Learned estimates of DFT results for known or invented materials (not calculations)

| Compound | Space group | System | Functional | Heat-capacity-weighted anharmonic linewidth (% of frequency) |
|---|---|---|---|---|
| orthorhombic Rb3Cu2O4 | Cmcm | T = 300 K | ML-r2SCAN | 3.66 |